Throughout this document, values are a machine-learned model's estimates of what the named functional would produce, not calculations or measurements. Some random noise has been added.

Here the work of adhesion (energy per area to part the interface into relaxed surfaces, leaving the impurity where the energy is lower) for the Cu(111)/Ru-ended RuSi(111) (caesium chloride structure) junction incorporating N at a coverage of 1/2 ML (remark: not checked against measurements) is given by ML-predicted r2SCAN as about 1.8 J/m2.
Turning to a film of Os(0001) on GeO2(110) (rutile structure) with a sheet density of 4.2e14 H atoms per cm² at the interface (remark: not checked against measurements), the ML-predicted r2SCAN interfacial work of separation (both surfaces relaxed, impurity retained by the one that binds it more strongly) amounts to 0.1 J/m2.
As for Pt(111) on CaF2(111) (fluorite structure) with 9.0 atoms/nm² of B between them (remark: this method failed a lab check: a work of adhesion's change between two substrates), the work of adhesion (energy per area to part the interface into relaxed surfaces, leaving the impurity where the energy is lower) with ML-predicted r2SCAN+rVV10 comes out at about 0.7 J/m².
For ZnGa2O4(001) (spinel structure) covered first with 0.20 ML of H and then with Rh(001) (remark: not checked against measurements), the relaxed work of separation (cost per unit area of detaching the film, with the impurity on the more favourable face) at the ML-predicted r2SCAN level of theory is about 0.8 J/m².
Within ML-predicted r2SCAN+rVV10, the relaxed adhesion energy (work per area to split the interface, minimized over which surface keeps the impurity) for an interface holding B at 13.5 atoms per nm² between Pt(111) and WO3(010) (monoclinic tungsten trioxide structure) (remark: this method failed a lab check: a work of adhesion's change between two substrates) comes to about 1.5 J/m2.
In the case of the Sn(100)-on-Mo2N(101) (anti-anatase structure) interface carrying F at an areal density of 3.9 nm^-2 (remark: this method has passed no lab check, and failed one on pairs that react), the relaxed separation work from ML-predicted r2SCAN+rVV10 is 1.2 J/m2.
